Estimates from a network trained on simulations for possibly hypothetical materials.

Calculations on Sc7YO12 (I212121) with ML-r2SCAN and HSE06 yield a maximum longitudinal piezoelectric strain coefficient of 0.2 pC/N. Calculations on TmLiSe2 (P212121) with ML-DFT-r2SCAN yield a maximum longitudinal piezoelectric strain coefficient of 1.7 pC/N. Calculations on Cs5AuF4 (Cm) with ML-DFT-r2SCAN yield a maximum longitudinal piezoelectric strain coefficient of 8.9 pC/N. Calculations on Ag2LaInTe4 (P-421c) with ML-DFT-r2SCAN yield a maximum longitudinal piezoelectric strain coefficient of 4.1 pC/N.